Estimates for ideal, clean interfaces

Compound  Theory  Remark  Work of interfacial separation [J/m²]
scandium monogermanide (001) on a Co2MnGa(100) substrate  ML-r²SCAN+rVV10  -  3.38
I4/mmm Gd2BiO2(001) on R-3 SbI3(0001)  ML-r²SCAN+rVV10  this method failed a lab check: work of separation  1.93
Nb3Au(100) on an AlTi4N3(0001) substrate  ML-r²SCAN+rVV10  -  4.68
Pa-3 PdSb2(110) on F-43m BAs(110)  ML-r²SCAN+rVV10  this method failed a lab check: work of separation  1.54
AuSn4(001) on a copper(II) sulfide (0001) substrate  ML-r²SCAN+rVV10  -  1.05
CuAu(001) on a nickel(II) sulfide (11-20) substrate  ML-r²SCAN+rVV10  -  2.32
P63/mmc Cd(10-11) on P6/mmm YB2(10-11)  ML-r²SCAN+rVV10  -  1.91
Pnnm CuSe2(010) on R-3c InBO3(10-14)  ML-r²SCAN+rVV10  this method failed a lab check: work of separation  0.58
titanium disilicide (010) (Cmcm) on a RbSmS2(11-20) substrate  ML-r²SCAN+rVV10  this method failed a lab check: work of separation  1.37
magnesium fluoride (100) on a Hf2N2S(0001) substrate  ML-r²SCAN+rVV10  -  0.8
CoGa(110) on a titanium diboride (10-11) substrate  ML-r²SCAN+rVV10  -  3.38
Im-3m Fe(110) on P63/mmc Ti(0001)  ML-r²SCAN+rVV10  -  5.34